Learned estimates of DFT results for possibly hypothetical materials (not calculations):

ML-DFT-r2SCAN run on MnBa2O2 in C2/c finished: smallest intraband plasma frequency = 0.52 eV
ML-r2SCAN+U+rVV10 run on Pb2BiMnTi2I7F2 in Pmn2_1 finished: Weiss constant θ = -29 K
ML-r2SCAN+U run on CoZnCaAs2O8 in P4/mmm, 300 K finished: upper cut-off frequency enclosing 50% of the integrated spectral thermal conductivity κ(ω) = 64.5 1/cm
ML-r2SCAN+rVV10 run on Hf2O3 in P21/m finished: absorptive part of the interband relative permittivity at 0.5 eV = 7.5
ML-r2SCAN+rVV10 run on Zn2MgTe3 in Cmc2_1, 300 K finished: κ_lat (grain size 100 nm) = 4.01 W/m-K
ML-DFT-r2SCAN run on Ba7GdFeZrTi6O24 in R3m finished: maximum local moment m_max = 6.8 μ_B
ML-DFT-r2SCAN run on Pr2OSeF2 in P63/m finished: elastic modulus c44 = 49.5 GPa
ML-r2SCAN and r2SCAN+rVV10 run on ScSbSeS2 in R3m finished: ionic dielectric constant ε_ion = 32.6
ML-r2SCAN+rVV10 run on Al4InAs5 in Imm2 finished: cohesive energy = 3.83 eV atom⁻¹
ML-DFT-r2SCAN run on Ra3C2O6 in Pnnm finished: mass per unit volume = 6.63 g/cm3
ML-r2SCAN+U run on Ni3Mg6B2O13 in P1 finished: longitudinal sound velocity vL = 8.27 km/s
ML-DFT-r2SCAN run on In3Sr in P6_3/mmc finished: elastic modulus c44 = 13.4 GPa
ML-DFT-r2SCAN run on In2OTeF2 in R-3m finished: estimated V(∂Eg^dir/∂V) = -2.10 eV
ML-DFT-r2SCAN run on Mo11Cu4V3Be in Immm finished: absorptive part of the interband relative permittivity at 1.5 eV = 41.4
ML-DFT-r2SCAN run on Ga2Sn2Pa in P4/nmm finished: Young's modulus (Y) = 72 GPa
ML-DFT-r2SCAN run on Sn4Au2Ga in C2/m finished: ⟨ε2^inter⟩ (800–2500 nm) = 69.4